Neural-network predictions (not first-principles results):

At the ML-r2SCAN+rVV10 with HSE06 band edges level, hexagonal GaN(10-10) deposited on cubic SrS(100) shows a valence offset (film less substrate) of 0.05 eV.